Rough figures, taken from calculations and perturbed at random

When In at a site normally held by Hf and Sr at a site normally held by Hf side by side in monoclinic HfO2 is calculated with approximate HSE06 (remark: the host may rearrange around In_Hf–Sr_Hf(+2); the host may rearrange around Sr_Hf(+2)), the binding energy (positive if they attract) (In_Hf(0) + Sr_Hf(+2) → In_Hf–Sr_Hf(+2)) is 0.69 eV. We ran approximate HSE06 on the nearest-neighbour pair of Ta at a site normally held by Mo and substitutional F on the S site in 2H-MoS2 (space group P63/mmc) and found that its binding energy (positive if they attract) (Fermi level at the conduction band's bottom) is 0.49 eV. We ran approximate DFT-HSE06 on vanadium substituting for Si next to Mg substituting for Si in 4H-SiC (space group P63mc) and found that its (+/0) charge transition level above the VBM is 0.22 eV. When the S_Si-Se_Si pair in Si-I is calculated with approximate HSE06, the +2/+1 level below the conduction band minimum is 0.51 eV. When the interstitial Cr atom, q = +3 in Al2O3 (space group C2/m) (θ-phase, unpaired electrons: 3) is calculated with approximate r2SCAN (remark: r2SCAN's barrier changed by +0.47 eV from the smaller supercell to the larger, so it may not be converged in the cell's size; In r2SCAN a form with the displaced host atom further from the guest, or the host further rearranged, lies up to 0.2 eV below the lowest compact form), the rate-limiting migration barrier (along [0 1 0]) is 1.48 eV. When a Si_Ge substitution paired with a vacant germanium site in quartz-type GeO2 is calculated with approximate HSE06 (remark: the host may rearrange around Si_Ge–v_Ge(-2); Si_Ge–v_Ge(-4) may not be converged; Si_Ge–v_Ge can rearrange into a lower defect), the -2/-4 level relative to the VBM is 4.59 eV. We ran approximate HSE06 on a nearest-neighbor pair of a vacant In site and Zn at an In site in bixbyite In2O3 (space group Ia-3) (remark: the host may rearrange around Zn_In–v_In(0)) and found that its charge-neutral pair binding energy is 1.55 eV. When a nearest-neighbor pair of substitutional strontium on the lanthanum sublattice and hafnium on the aluminum site in rhombohedral LaAlO3 is calculated with approximate HSE06, the pair binding energy at total charge 0 is -0.02 eV. We ran approximate HSE06 on a complex of Al on the Zr site and Ca at a Zr site in monoclinic ZrO2 (space group P21/c) (remark: the host may rearrange around Al_Zr–Ca_Zr(-1); the host may rearrange around Ca_Zr(0)) and found that its binding energy of the complex formed via Al_Zr(-1) + Ca_Zr(0) → Al_Zr–Ca_Zr(-1) is 1.53 eV. We ran approximate HSE06 on S substituting for O beside substitutional S on the O sublattice in α-quartz SiO2 (space group P3221) and found that its binding energy with pair and constituents neutral is 0.28 eV. We ran approximate r2SCAN on Cl_O–V_O pair [+3] in SnO2 (space group P42/mnm) (rutile) and found that its migration energy (in all three dimensions) is 1.7 eV. We ran approximate r2SCAN on Cu_Ni bound to a nearest-neighbour Ni vacancy in fluorite-type NiSi2 (remark: In r2SCAN the search met a form with two or more host atoms on other elements' sites, 2.9 eV under the path's top) and found that its activation energy for migration (in all three dimensions) is 2.72 eV. When the As monovacancy and the V_In defect on neighbouring sites in CuAu-I ordered InGaAs2 (space group P-4m2) (an ordered alloy) is calculated with approximate HSE06 (remark: v_In can rearrange into a lower defect), the binding energy (positive if they attract) (between neutral defects) is 1.74 eV. When one O atom in an interstitial position and one Si atom in place of a host Ga atom side by side in crystalline InGaZnO4, with Ga and Zn ordered in rows is calculated with approximate HSE06, the binding energy of the pair in charge state +1 is 0.37 eV. We ran approximate HSE06 on magnesium on the titanium site in anatase TiO2 (space group I41/amd) (remark: the host may rearrange around Mg_Ti(+1)) and found that its charge transition level (+1/0) below the conduction band minimum is 2.83 eV. When H at an interstitial site as a nearest neighbour of the H interstitial in tetragonal SrTiO3 is calculated with approximate HSE06 (remark: sensitive to the host's soft mode; the perfect host can distort, which the reference lacks; at or just beyond a band edge in HSE06), the +2/0 thermodynamic level (from VBM) is 3.44 eV. When As on B's site next to a vacancy of B in cubic BAs (space group F-43m) is calculated with approximate HSE06, the charge-conserving binding energy for As_B(+2) + v_B(-1) → As_B–v_B(+1) is 1.55 eV. We ran approximate HSE06 on Ca occupying one Ga site directly beside Mg on the Ga sublattice in wurtzite GaN and found that its transition level for -1/-2 relative to the VBM is 0.92 eV. We ran approximate HSE06 on a nearest-neighbor pair of the In vacancy and substitutional C on the P sublattice in zinc-blende InP (remark: C_P–v_In(0) can rearrange into a lower defect; C_P–v_In can rearrange into a lower defect; v_In(0) can rearrange into a lower defect; the host may rearrange around v_In(0); v_In can rearrange into a lower defect) and found that its charge-neutral pair binding energy is 1.17 eV. When sulfur substituting for nitrogen next to a Si_Al substitution in wurtzite AlN is calculated with approximate HSE06 (remark: at or just beyond a band edge in HSE06), the E_C − ε(0/-2) is -0.07 eV. We ran approximate HSE06 on a single Mg atom replacing Zn and a single Zn vacancy side by side in wurtzite ZnO and found that its ε(-1/-2) − E_V is 0.92 eV. When the first-neighbour pair formed by Cu on the Ga sublattice and the O-on-As substitution in zinc-blende GaAs is calculated with approximate HSE06, the binding energy with pair and constituents neutral is 2.03 eV. When the 1NN complex of substitutional Sc on the Hf site with the V_O defect in HfZrO4 (space group Pc) (an ordered alloy) is calculated with approximate HSE06, the ε(+2/+1) referenced to the valence band edge is 0.34 eV. We ran approximate r2SCAN on migration of interstitial Br in BN (space group P63/mmc) (hexagonal, charge +1) and found that its migration barrier (within the (0 0 1) plane) is 0.37 eV.